A fitted model's guesses (not calculations):

formula; symmetry; case; functional; remark; (1-/0) defect level above the top of the valence band [eV]
SnHfO4; Cmmm, orthorhombic; Al_Sn; ML-DD-RSH-CAM; further charges may be stable; 1.85
ZnAg2GeS4; I-4, tetragonal; Li_Zn; ML-r²SCAN with HSE06 band edges; further charges may be stable; 0.13